Compound  Theory  n-type SBH [eV]
KCl(001) covered by Ir(001)  ML-r2SCAN+rVV10 with HSE06 band edges  3.19
TiO2-terminated SrTiO3(001) covered by Ca(111)  ML-r2SCAN+rVV10 with HSE06 band edges  -0.13
MgF2(100) covered by Tl(0001)  ML-r2SCAN+rVV10 with HSE06 band edges  1.61
WO3(−101) covered by CuZn(110)  ML-r2SCAN+rVV10 with HSE06 band edges  0.02
Na2O(110) covered by Ru(0001)  ML-r2SCAN+rVV10 with HSE06 band edges  0.77
diamond-type C(110) covered by Pd(001)  ML-r2SCAN+rVV10 with HSE06 band edges  4.02
ZnF2(100) covered by V(110)  ML-r2SCAN+rVV10 with HSE06 band edges  1.25
Re(0001) on KBr(001) (rock salt structure)  ML-r2SCAN+rVV10 with HSE06 band edges  2.25